Approximate values from a learned model for known or invented materials.

crystal  space group  method  electron effective mass including polaronic renormalisation [m0]
tetragonal O2 Sc1 Se1 Y1  P4mm  ML-r2SCAN meta-GGA  1.85
triclinic O15 S15 Sr10 Ta8  P1  ML-r2SCAN meta-GGA  3.03
triclinic Ba1 Cd2 F4 O2 Pb1  P1  ML-r2SCAN meta-GGA  1.95
monoclinic Gd3 N1 O1 Se2  C2/m  ML-r2SCAN meta-GGA  1.84